According to ML-r2SCAN, LiGaTi2O6 (space group Cm) has a low-frequency dielectric constant of 26.
According to ML-r2SCAN, ordered AgSn0.5Si0.5S2 (space group Pmn21) has a low-frequency dielectric constant of 17.
At the ML-r²SCAN+U+rVV10 and HSE06 level, NiF2·H2O (space group Pna21) shows a low-frequency dielectric constant of 5.3.
According to ML-HSE06+D3, Rb2Bi4Se7 (space group P21/m) has a low-frequency dielectric constant of 41.
According to ML-r²SCAN+U, with HSE06's ε∞, V(BF4)2 (space group C2/c) has a low-frequency dielectric constant of 3.6.
According to ML-r²SCAN+U and PBEsol+U, Ba4Co3TaO12 (space group C2) has a low-frequency dielectric constant of 23.
According to ML-r²SCAN and r²SCAN+rVV10, Bi2CF2 (space group P-3m1) has a low-frequency dielectric constant of 61.
According to ML-r2SCAN, ordered SrHf0.5Ti1.5MgO6 (space group P3) has a low-frequency dielectric constant of 31.